iridium (001) deposited on α-silicon nitride-structured silicon nitride (0001) was studied in ML-r²SCAN+rVV10 (remark: this method failed a lab check), where its work of separation equals 2.79 J/m2.

Within ML-r2SCAN meta-GGA, the Ba$_{16}$InNi$_3$Rh$_4$Br (110) surface [Cmm2] is found to have a surface energy per unit area of 0.35 J/m2.

Within ML-r²SCAN+rVV10 with HSE06 band edges, the copper (111) (Fm-3m)/Cu$_2$CdGeTe$_4$ (001) (I-42m) contact (remark: this method failed a lab check) is found to have an n-type Schottky barrier height of 0.14 eV.

Within ML-r²SCAN+rVV10, BaInNb2N5 [P21] is found to have a shear elastic modulus of 32.0 GPa.

Within ML-r²SCAN+rVV10, K3Y2ScSe6 [C2/m] is found to have a m$_e$* of 0.66 mₑ.

Within ML-r²SCAN with hybrid band edges, a-Zr$_{0.6}$Al$_{0.4}$O$_{1.8}$ in contact with monolayer tungsten diselenide (remark: a learned potential made the glass; this method failed a lab check) is found to have an electron tunneling barrier of 1.25 eV.

The Cl interstitial (Cl$_{i}$) in RbKZn$_2$As$_2$ [P-3m1] was studied in an ML model of the study of a defect (r²SCAN, against HSE06's band edges) (remark: further charges may be stable), where its ΔH$_f$ of the defect at E$_F$ = E$_{VBM}$ + E$_g$/2 in its most favorable growth limit equals 2.21 eV.

Li incorporated on the Ca sublattice (Li$_{Ca}$) in CaF$_2$ [Pnma] was studied in ML-DD-RSH-CAM (remark: further charges may be stable), where its charge-state transition level (0/−1) referenced to the VBM equals 3.24 eV.